# Estimates from a network trained on simulations for possibly hypothetical materials (not calculations)

When As2C2Hf3Nb12Si2 (P-3m1) is calculated with ML-DFT (r2SCAN), the shear modulus μ is 94 GPa.